Surrogate-model predictions for known or invented materials

When crystalline OsC in contact with a-HfO$_{2}$ is calculated with ML-r2SCAN meta-GGA (remark: a learned potential made the glass; this method failed a lab check), the effective work function is 4.55 eV. When Pd3Zr on amorphous SiO2 is calculated with ML-r2SCAN meta-GGA (remark: a learned potential made the glass; this method failed a lab check), the effective work function is 4.25 eV. When CoV in contact with a-HfO$_{2}$ is calculated with ML-r2SCAN meta-GGA (remark: a learned potential made the glass; this method failed a lab check), the effective work function is 3.95 eV. When Sc in contact with a-Al$_{2}$O$_{3}$ is calculated with ML-r2SCAN meta-GGA (remark: a learned potential made the glass; this method failed a lab check), the effective work function is 3.44 eV. When crystalline TiAlC$_{2}$ in contact with a-HfSiO$_{4}$ is calculated with ML-r2SCAN meta-GGA (remark: a learned potential made the glass; this method failed a lab check), the effective work function is 3.90 eV. When crystalline NiZrN2 on amorphous Al2O3 is calculated with ML-r2SCAN meta-GGA (remark: a learned potential made the glass; this method failed a lab check), the effective work function is 3.77 eV. We ran ML-r2SCAN meta-GGA on crystalline Ta$_{3}$HfN$_{4}$ in contact with a-HfO$_{2}$, with 2 interfacial O atoms per nm² (remark: a learned potential made the glass; this method failed a lab check) and found that its effective work function is 4.98 eV. We ran ML-r2SCAN meta-GGA on VSi3 on amorphous ZrO2 (remark: a learned potential made the glass; this method failed a lab check) and found that its effective work function is 3.96 eV. When AuPt in contact with a-ZrO$_{2}$, with 7 interfacial O atoms per nm² is calculated with ML-r2SCAN meta-GGA (remark: a learned potential made the glass; this method failed a lab check), the effective work function is 6.23 eV. We ran ML-r2SCAN meta-GGA on NiGe in contact with a-HfO$_{2}$ (remark: a learned potential made the glass; this method failed a lab check) and found that its effective work function is 4.32 eV. When Ta$_{3}$Bi in contact with a-HfO$_{2}$, with 7 interfacial O atoms per nm² is calculated with ML-r2SCAN meta-GGA (remark: a learned potential made the glass; this method failed a lab check), the effective work function is 4.09 eV. When largely disordered Hf$_{3}$Ni in contact with a-HfO$_{2}$ is calculated with ML-r2SCAN meta-GGA (remark: a learned potential made the glass; this method failed a lab check), the effective work function is 3.55 eV. When crystalline MoN on amorphous HfSiO4 is calculated with ML-r2SCAN meta-GGA (remark: a learned potential made the glass; this method failed a lab check), the effective work function is 4.38 eV. We ran ML-r2SCAN meta-GGA on TaSi in contact with a-HfO$_{2}$ (remark: a learned potential made the glass; this method failed a lab check) and found that its effective work function is 3.96 eV. When crystalline Hf$_{3}$VN$_{4}$ in contact with a-HfO$_{2}$ is calculated with ML-r2SCAN meta-GGA (remark: a learned potential made the glass; this method failed a lab check), the effective work function is 3.58 eV. When crystalline Pt3WC4 on amorphous ZrO2 is calculated with ML-r2SCAN meta-GGA (remark: a learned potential made the glass; this method failed a lab check), the effective work function is 4.51 eV. We ran ML-r2SCAN meta-GGA on RuIn in contact with a-SiO$_{2}$ (remark: a learned potential made the glass; this method failed a lab check) and found that its effective work function is 4.04 eV. We ran ML-r2SCAN meta-GGA on Sr3Ni on amorphous ZrO2 with 7 O/nm² between them (remark: a learned potential made the glass; this method failed a lab check) and found that its effective work function is 3.54 eV. When RhAl$_{3}$ in contact with a-ZrO$_{2}$ is calculated with ML-r2SCAN meta-GGA (remark: a learned potential made the glass; this method failed a lab check), the effective work function is 3.65 eV. When W$_{3}$Re in contact with a-Al$_{2}$O$_{3}$ is calculated with ML-r2SCAN meta-GGA (remark: a learned potential made the glass; this method failed a lab check), the effective work function is 4.09 eV. When In$_{3}$W in contact with a-HfSiO$_{4}$ is calculated with ML-r2SCAN meta-GGA (remark: a learned potential made the glass; this method failed a lab check), the effective work function is 4.25 eV. We ran ML-r2SCAN meta-GGA on LuTa on amorphous Al2O3 with 7 O/nm² between them (remark: a learned potential made the glass; this method failed a lab check) and found that its effective work function is 3.19 eV. We ran ML-r2SCAN meta-GGA on Tc$_{3}$Ir in contact with a-SiO$_{2}$ (remark: a learned potential made the glass; this method failed a lab check) and found that its effective work function is 4.33 eV. When CoRe on amorphous Al2O3 is calculated with ML-r2SCAN meta-GGA (remark: a learned potential made the glass; this method failed a lab check), the effective work function is 4.41 eV.